Machine-learning estimates, not calculations

## Cu3Au-type PaIr3 (100) grown on oP10-CrB4 (101)
ML-estimated r2SCAN+rVV10 results
work of interfacial separation: 4.23 J m-2

## SiO2 (101) [P4_12_12] grown on β-TeO3 (0001)
ML-estimated r2SCAN+rVV10 results
work of interfacial separation: 2.8 J m-2

## film of Rh (111) on CaMoO4 (001) (scheelite type)
ML-estimated r2SCAN+rVV10 results
remark: this method failed a lab check: a work of adhesion's change between two substrates
work of separation (WoS): 1 J m-2

## CsCl-type NdCd (110) grown on tetragonal TiAl (110)
ML-estimated r2SCAN+rVV10 results
work of interfacial separation: 2.24 J m-2

## hexagonal YCu5 (10-10) grown on rhombohedral CrBr3 (0001)
ML-estimated r2SCAN+rVV10 results
remark: this method failed a lab check: work of separation
work of interfacial separation: 0.49 J m-2

## film of Cu3Au (111) on VC (110) (rock salt type)
ML-estimated r2SCAN+rVV10 results
remark: this method has passed no lab check, and failed one on pairs that react
work of separation (WoS): 3.39 J m-2

## cubic Co2MnGa (100) grown on tetragonal BaNb4O6 (001)
ML-estimated r2SCAN+rVV10 results
work of interfacial separation: 2.73 J m-2

## P63/mmc Lu(10-11) on Fd-3m Si(111)
ML-estimated r2SCAN+rVV10 results
remark: this method failed a lab check: work of separation
work of interfacial separation: 3.47 J m-2